Crystal  Space group  Method  Formation energy with SOC [eV atom⁻¹]
Rb2Ca2US6  C2/m  ML-r2SCAN+rVV10  -1.88